## amorphous indium-tin-arsenic-selenium (33 at.% In, 13 at.% Sn, 15 at.% As and 39 at.% Se)
ML-r2SCAN+rVV10 results
remark: a learned potential made the glass
formation energy per atom (E_form): -0.34 eV/atom

## HgN2F2 (C2/m)
ML-DFT-HSE06 results
predicted electronic band gap: 4.88 eV